Surrogate-model predictions

formula  functional  remark  ideal work of separation [J/m²]
Fm-3m InTe(100) on I-43m Ca4Al6O13(100)  ML-predicted r2SCAN+rVV10  this method failed a lab check: work of separation  0.59